{"compound": "Be5 N4 Ti1", "space_group": "Pbcm", "system": "(100) face, from the bulk band edges", "method": "ML-r²SCAN", "IP [eV]": 3.46}
{"compound": "CuAlO2 (01−12) covered by Ca (001)", "method": "ML-r²SCAN+rVV10", "remark": "this method failed a lab check", "ideal work of separation (W_sep) [J/m²]": 1.40}
{"compound": "Cl8 Cs3 Nb1", "space_group": "P63mc", "method": "ML-r²SCAN+rVV10", "bulk modulus B [GPa]": 15.4}
{"compound": "Cs3 Ho2 O11 P1 Ti2", "space_group": "P213", "system": "(201) face", "method": "ML-r²SCAN", "specific surface energy [J/m²]": 0.77}
{"compound": "Ba1 S1", "space_group": "Cmcm", "system": "(010) face, from the bulk band edges", "method": "ML-r²SCAN+rVV10", "IP [eV]": 4.26}
{"compound": "WPd gate electrode on HfO2", "method": "ML-r²SCAN", "remark": "a learned potential made the glass; this method failed a lab check", "effective work function [eV]": 4.32}
{"compound": "norsethite BaMg(CO3)2", "space_group": "R-3c", "system": "Er(Ba)", "method": "ML-r²SCAN with HSE06 band edges", "remark": "further charges may be stable; 4f levels left out", "E(+/0) - E_VBM [eV]": 4.67}
{"compound": "Ba2 F6 Pd1", "space_group": "P-31m", "method": "ML-r²SCAN+U", "predicted energy gap [eV]": 3.03}
{"compound": "Ca1 Hf3 N5 Sc1", "space_group": "C2/m", "method": "ML-GGA-PBEsol", "formation enthalpy [eV per atom]": -1.90}
{"compound": "81.8Al2O3-18.2TeO2 glass (mol%)", "method": "ML-r²SCAN with HSE06's shift", "remark": "a learned potential made the glass; this method failed a lab check", "predicted optical band gap (Tauc) [eV]": 4.68}
{"compound": "Si1−xGex (x = 0.46875)/Ge interface on a (001) CdS substrate", "method": "ML-HSE06 + spin-orbit coupling", "remark": "this method failed a lab check", "CBO (Ge relative to Si0.53125Ge0.46875) [eV]": 0.18}
{"compound": "Pt(001) on MoN(10−11) (δ-MoN structure)", "method": "ML-r²SCAN+rVV10", "remark": "this method failed a lab check", "ideal work of separation (W_sep) [J/m²]": 4.01}